Compound, Space group, Method, Predicted bandgap [eV]
CoPt5Si, P4/mmm, ML-r2SCAN meta-GGA, 0.0